Zn6GaY5 [Cmmm, No. 65] by ML-DFT-r2SCAN → interband ε2 (2 eV) 21.3
NiPd2Al [I4/mmm, No. 139] by ML-DFT-r2SCAN → interband ε2 (2 eV) 21.8
InZn3Ru [P213, No. 198] by ML-DFT-r2SCAN → interband ε2 (2 eV) 15.6
Pd5Ge2Al [Pbam, No. 55] by ML-DFT-r2SCAN → interband ε2 (2 eV) 16.7